Surrogate-model predictions for real and hypothetical materials (not simulated directly).

1. Y<sub>2</sub>O<sub>3</sub>(111) in Ia-3, #206, from the bulk band edges: ML-DFT-HSE06 ionisation energy 6.91 eV
2. ordered BaSe<sub>0.8</sub>S<sub>0.2</sub> in Immm, #71: ML-r²SCAN+rVV10 compression modulus 42.3 GPa